ML-r2SCAN meta-GGA gives melt-quenched amorphous Te54Zr46 (remark: a learned potential made the glass; the modulus is about 15% above a fully relaxed glass's) a modulus of elasticity in tension of 51 GPa.
ML-DFT-LDA predicts that Nb6VRu5 in Cmmm has a rigidity modulus of 79 GPa.
ML-HSE06 + spin-orbit coupling predicts that the In0.1875Ga0.8125As0.1875Sb0.8125/ZnMgTe (Zn fraction 0.875) heterojunction, pseudomorphic on GaSb(110) (remark: this method failed a lab check) has a hole barrier from In0.1875Ga0.8125As0.1875Sb0.8125 into Zn0.875Mg0.125Te of 0.8 eV.
ML-r2SCAN+rVV10 with HSE06 band edges gives the B_{i} defect in B2Te3 in I41md, no. 109 (optimal growth conditions for forming the defect) (remark: further charges may be stable) a defect formation enthalpy with the Fermi energy at midgap of 3.1 eV.
ML-HSEsol gives BaHfN2 in P4/nmm, no. 129 a static relative permittivity of 26.
ML-DFT (PBEsol) gives the (01-12) surface of Sr2HgIn3 in P3m1 a γ_surf of 0.7 J m-2.
ML-r2SCAN+rVV10 predicts that amorphous Al57Ti36W7 oxide (remark: a learned potential made the glass) has a modulus of elasticity in tension of 133 GPa.
ML-r2SCAN+rVV10 with HSE06 band edges predicts that the single-layer SnO/Cu3Au (111) interface (remark: this method failed a lab check) has an electron barrier height of 1.5 eV.
ML-r2SCAN+rVV10 with HSE06 band edges predicts that Pt3Sn (111) deposited on baddeleyite-type HfO2 (001) has an electron barrier height of 2.2 eV.
ML-r2SCAN+rVV10 with HSE06 band edges predicts that V(110) on KBr(110) (rock salt structure) has an electron barrier height of 1.1 eV.
ML-r2SCAN+rVV10 predicts that AlPtSSc2 in P4/nmm, no. 129 has a rigidity modulus of 49 GPa.
ML-r2SCAN+rVV10 predicts that melt-quenched amorphous Si0.76Ca0.2Ta0.04O1.82 (remark: a learned potential made the glass) has a modulus of elasticity in tension of 65 GPa.